Learned estimates of DFT results for possibly hypothetical materials (not first-principles results):

crystal & symmetry & functional & bulk modulus [GPa] \\
\hline
sodium magnesium oxide Na$_{2}$MgO$_{2}$ & I4/mmm & ML-r²SCAN+rVV10 & 60 \\
Hf$_{4}$Te$_{3}$MoO$_{16}$ & Cmmm & ML-r²SCAN+U & 127 \\